Ta7Ti10BiP14 [P-42m] by ML-DFT (r2SCAN) -> ε″(633 nm) 19.1